* hexagonal Al2 B2 Mn1 Mo1 S8 [P$\bar{6}$], neutral vacant S site, S-rich chemical potentials: ML-r2SCAN+rVV10 formation energy 3.45 eV
* TiMoTeSeS2 [P-3m1], neutral Ti vacancy, Ti-rich: ML-r2SCAN+rVV10 formation energy 5.63 eV
* YScPdAu [Amm2], neutral Sc vacancy, Sc-rich: ML-r2SCAN formation energy 2.51 eV
* orthorhombic Au5 Ba6 Ge1 [Cmmm], neutral vacant Ba site, Ba-rich chemical potentials: ML-r2SCAN formation energy 1.98 eV
* rhombohedral As3 Bi1 Ca4 Te10 Y12 [R3m], neutral vacant Te site, Te-rich chemical potentials: ML-r2SCAN+rVV10 formation energy 4.35 eV
* tetragonal Mn1 O4 Zn3 [I4/mmm], neutral vacant O site, O-rich chemical potentials: ML-r2SCAN+U formation energy 4.14 eV
* triclinic K2 Nb4 O11 [P1], neutral vacant O site, O-rich chemical potentials: ML-r2SCAN formation energy 4.77 eV
* trigonal H1 Hf1 N2 Zr2 [P$\bar{3}$m1], neutral vacant N site, N-rich chemical potentials: ML-r2SCAN+rVV10 formation energy 3.59 eV